Output of a DFT surrogate (not calculations):

With ML-r2SCAN+rVV10 with HSE06 band edges, we obtain for As on S's site in Bi2TeS2 (R3m) (in the growth that favours it most) (remark: further charges may be stable) a formation energy with Fermi level at valence band top (charge +2) of 0.58 eV. With ML-r2SCAN with HSE06 band edges, we obtain for Mo on Rh's site in ZnRh2O4 (Fd-3m) (in the growth that favours it most) (remark: further charges may be stable) a formation energy with Fermi level at valence band top (charge +2) of -0.88 eV. With ML-r2SCAN with HSE06 band edges, we obtain for the point defect Pt(As) in Sb7BAs8 (Cm) (growth conditions most conducive to defect formation) (remark: further charges may be stable) a formation energy with Fermi level at valence band top (charge +2) of 2.05 eV. With ML-r2SCAN with HSE06 band edges, we obtain for the point defect Ta(i) in Ta2CaO6 (P-31m) (growth conditions most conducive to defect formation) (remark: further charges may be stable) a formation energy with Fermi level at valence band top (charge +2) of -4.47 eV. Calculations on interstitial Ta in LaTaO4 (I41/a) (in the growth that favours it most) with ML-r2SCAN with HSE06 band edges (remark: further charges may be stable) yield a formation energy with Fermi level at valence band top (charge +2) of -3.80 eV. With ML-r2SCAN+rVV10 with HSE06 band edges, we obtain for the point defect V(Pb) in PbPoS3 (R3c) (growth conditions most conducive to defect formation) (remark: further charges may be stable) a formation energy with Fermi level at valence band top (charge +2) of 0.63 eV. Calculations on the point defect Se(Zn) in ZnCa3Se4 (P-43m) (growth conditions most conducive to defect formation) with ML-r2SCAN+rVV10 with HSE06 band edges (remark: further charges may be stable) yield a formation energy with Fermi level at valence band top (charge +2) of 0.18 eV. With ML-r2SCAN with HSE06 band edges, we obtain for Y vacancy in Y4TiO8 (C2/m) (in the growth that favours it most) (remark: further charges may be stable) a formation energy with Fermi level at valence band top (charge +2) of 3.05 eV. Calculations on Sb on B's site in B2AlSb3 (I-4m2) (in the growth that favours it most) with ML-r2SCAN+rVV10 with HSE06 band edges (remark: further charges may be stable) yield a formation energy with Fermi level at valence band top (charge +2) of 1.33 eV. Calculations on the point defect V(Cd) in CdYCsTe3 (Cmcm) (growth conditions most conducive to defect formation) with ML-r2SCAN+rVV10 with HSE06 band edges (remark: further charges may be stable) yield a formation energy with Fermi level at valence band top (charge +2) of 1.42 eV. With ML-r2SCAN+rVV10 with HSE06 band edges, we obtain for the point defect Co(Ga) in Ga2TeS2 (Cc) (growth conditions most conducive to defect formation) (remark: further charges may be stable) a formation energy with Fermi level at valence band top (charge +2) of 1.42 eV. With ML-r2SCAN with HSE06 band edges, we obtain for the point defect N(O) in Ti2Ba3O7 (Fmm2) (growth conditions most conducive to defect formation) (remark: further charges may be stable) a formation energy with Fermi level at valence band top (charge +2) of -1.03 eV. Calculations on the point defect Al(Si) in SrSi4O9 (P321) (growth conditions most conducive to defect formation) with ML-r2SCAN with HSE06 band edges (remark: further charges may be stable) yield a formation energy with Fermi level at valence band top (charge +2) of 1.17 eV. Calculations on the point defect Te(i) in stannite SnCdCu2Te4 (growth conditions most conducive to defect formation) with ML-r2SCAN+rVV10 with HSE06 band edges (remark: further charges may be stable) yield a formation energy with Fermi level at valence band top (charge +2) of 2.09 eV. Calculations on the point defect V(Se) in Ge2SeTe (Pmc21) (growth conditions most conducive to defect formation) with ML-r2SCAN+rVV10 with HSE06 band edges (remark: further charges may be stable) yield a formation energy with Fermi level at valence band top (charge +2) of 1.54 eV. Calculations on zinc-site vanadium in ZnCdSe2 (I-42d) (growth conditions most conducive to defect formation) with ML-r2SCAN+rVV10 with HSE06 band edges (remark: further charges may be stable) yield a formation energy with Fermi level at valence band top (charge +2) of -0.19 eV. Calculations on the point defect V(Zr) in ZrO2 (P42/mnm) (growth conditions most conducive to defect formation) with ML-r2SCAN with HSE06 band edges (remark: further charges may be stable) yield a formation energy with Fermi level at valence band top (charge +2) of 6.05 eV. Calculations on the point defect Li(Ca) in olivine-type Ca2GeS4 (growth conditions most conducive to defect formation) with ML-r2SCAN with HSE06 band edges (remark: further charges may be stable) yield a formation energy with Fermi level at valence band top (charge +2) of 0.37 eV. Calculations on Ba vacancy in BaZr2O5 (C2/m) (in the growth that favours it most) with ML-r2SCAN with HSE06 band edges (remark: further charges may be stable) yield a formation energy with Fermi level at valence band top (charge +2) of 2.15 eV. Calculations on Te vacancy in Rb2InGaTe4 (I-4) (in the growth that favours it most) with ML-r2SCAN+rVV10 with HSE06 band edges (remark: further charges may be stable) yield a formation energy with Fermi level at valence band top (charge +2) of 0.47 eV. With ML-r2SCAN with HSE06 band edges, we obtain for Ni vacancy in Ba2Ni(BO3)2 (R-3m) (in the growth that favours it most) (remark: further charges may be stable) a formation energy with Fermi level at valence band top (charge +2) of 2.67 eV. With ML-r2SCAN with HSE06 band edges, we obtain for the point defect S(Ag) in AlAgP2S6 (Fdd2) (growth conditions most conducive to defect formation) (remark: further charges may be stable) a formation energy with Fermi level at valence band top (charge +2) of 0.39 eV. With ML-r2SCAN with HSE06 band edges, we obtain for the point defect V(Au) in AuAgCa4O6 (Cmcm) (growth conditions most conducive to defect formation) (remark: further charges may be stable) a formation energy with Fermi level at valence band top (charge +2) of 2.74 eV. With ML-r2SCAN+rVV10 with HSE06 band edges, we obtain for molybdenum-site vanadium in MoSe2 (P63/mmc) (growth conditions most conducive to defect formation) (remark: further charges may be stable) a formation energy with Fermi level at valence band top (charge +2) of 1.13 eV. With ML-r2SCAN with HSE06 band edges, we obtain for the point defect P(N) in Mg2CaN2 (P-3m1) (growth conditions most conducive to defect formation) (remark: further charges may be stable) a formation energy with Fermi level at valence band top (charge +2) of 2.05 eV. Calculations on the point defect B(Sn) in Sn7Sr16Ge (Pnma) (growth conditions most conducive to defect formation) with ML-r2SCAN with HSE06 band edges (remark: further charges may be stable) yield a formation energy with Fermi level at valence band top (charge +2) of 2.71 eV. Calculations on the point defect C(O) in Ga6Ba5O14 (P21/c) (growth conditions most conducive to defect formation) with ML-r2SCAN with HSE06 band edges (remark: further charges may be stable) yield a formation energy with Fermi level at valence band top (charge +2) of -0.99 eV. With ML-r2SCAN+rVV10 with HSE06 band edges, we obtain for the point defect Mg(Po) in MgPo (F-43m) (growth conditions most conducive to defect formation) (remark: further charges may be stable) a formation energy with Fermi level at valence band top (charge +2) of 0.39 eV. With ML-r2SCAN with HSE06 band edges, we obtain for the point defect Sn(Zn) in SnZn2SiAs4 (I-4) (growth conditions most conducive to defect formation) (remark: further charges may be stable) a formation energy with Fermi level at valence band top (charge +2) of -0.42 eV. With ML-r2SCAN with HSE06 band edges, we obtain for Se vacancy in Al2Se3 (Imm2) (in the growth that favours it most) (remark: further charges may be stable) a formation energy with Fermi level at valence band top (charge +2) of 0.49 eV. With ML-r2SCAN with HSE06 band edges, we obtain for V on Cu's site in CuMg2AlSe4 (I-42m) (in the growth that favours it most) (remark: further charges may be stable) a formation energy with Fermi level at valence band top (charge +2) of -0.20 eV.